Estimated by a model fitted to DFT

{"formula": "HfO₂(010) [Pbca]/tetragonal NiSi₃P₄(102) stack", "xc": "ML-r2SCAN+rVV10", "work of separation (WoS) [J/m^2]": 1.73}
{"formula": "tetragonal ZrSiS(001)/rhombohedral BaSnF₆(101̄0) stack", "xc": "ML-r2SCAN+rVV10", "remark": "this method failed a lab check: work of separation", "work of separation (WoS) [J/m^2]": 0.64}
{"formula": "monoclinic Ir₄Si₅(100)/cubic ZnSe(110) stack", "xc": "ML-r2SCAN+rVV10", "remark": "this method failed a lab check: work of separation", "work of separation (WoS) [J/m^2]": 0.72}
{"formula": "NaCl-type NdS(100)/tetragonal AgLaOS(001) stack", "xc": "ML-r2SCAN+rVV10", "remark": "this method failed a lab check: work of separation", "work of separation (WoS) [J/m^2]": 1.55}
{"formula": "loellingite FeAs₂(101)/orthorhombic perovskite BaTiO₃(100) stack", "xc": "ML-r2SCAN+rVV10", "work of separation (WoS) [J/m^2]": 1.23}
{"formula": "P63/mmc WB2(0001) on Fm-3m ThO2(111)", "xc": "ML-r2SCAN+rVV10", "remark": "this method failed a lab check: work of separation", "work of separation (WoS) [J/m^2]": 1.61}
{"formula": "cubic RuSi(110)/orthorhombic perovskite GdGaO₃(100) stack", "xc": "ML-r2SCAN+rVV10", "work of separation (WoS) [J/m^2]": 1.54}
{"formula": "I41md NbAs(001) on Fm-3m LuN(100)", "xc": "ML-r2SCAN+rVV10", "remark": "this method failed a lab check: work of separation", "work of separation (WoS) [J/m^2]": 4.22}
{"formula": "tetragonal Mo₂B(001)/tetragonal BaCu₂O₂(001) stack", "xc": "ML-r2SCAN+rVV10", "remark": "this method failed a lab check: work of separation", "work of separation (WoS) [J/m^2]": 2.27}
{"formula": "R-3m CdCN2(01-12) on Cmcm AgCuS(010)", "xc": "ML-r2SCAN+rVV10", "work of separation (WoS) [J/m^2]": 0.41}
{"formula": "hexagonal LaCu₂(0001)/hexagonal WC(112̄0) stack", "xc": "ML-r2SCAN+rVV10", "work of separation (WoS) [J/m^2]": 3.36}
{"formula": "hexagonal close-packed Os(101̄0)/orthorhombic YF₃(010) stack", "xc": "ML-r2SCAN+rVV10", "remark": "this method failed a lab check: work of separation", "work of separation (WoS) [J/m^2]": 0.47}
{"formula": "hexagonal CdS(112̄0)/cubic CsPbF₃(110) stack", "xc": "ML-r2SCAN+rVV10", "work of separation (WoS) [J/m^2]": 0.41}
{"formula": "tetragonal Zr₂Ni(110)/NaCl-type HoS(100) stack", "xc": "ML-r2SCAN+rVV10", "work of separation (WoS) [J/m^2]": 2.11}
{"formula": "Al(001)/IrO₂(100) interface", "xc": "ML-r2SCAN+rVV10", "remark": "this method has passed no lab check, and failed one on pairs that react", "interfacial cleavage energy [J/m^2]": 4.82}
{"formula": "Cmcm FeAl6(111) on P4/nmm InBi(001)", "xc": "ML-r2SCAN+rVV10", "work of separation (WoS) [J/m^2]": 0.87}